Machine-learning estimates, not calculations

Q: What does ML-estimated r2SCAN+rVV10 give for Fm-3m VN(100) on Pm-3m Ti3InN(110)?
A: The W<sub>sep</sub> is 3.87 J m⁻².

Q: What does ML-estimated r2SCAN+rVV10 give for P4132 Nb3Al2C(110) on Pbcn Rh2S3(001) (remark: this method failed a lab check: work of separation)?
A: The W<sub>sep</sub> is 3.38 J m⁻².